Neural-network predictions for possibly hypothetical materials (not simulated directly):

When SnSe2O5 (R3m) is calculated with ML-HSE06, the linear birefringence is 0.140. When Cs2AgAsCl6 (Fm-3m) is calculated with ML-HSE06, the linear birefringence is 0.001. We ran ML-r²SCAN, of the electrons alone, at long wavelengths on LiBi₃Mo₇Se₂₅ (Cmmm) and found that its linear birefringence is 0.555. When RhO₂F (C2/c) is calculated with ML-r²SCAN+U and PBEsol+U, the linear birefringence is 1.549.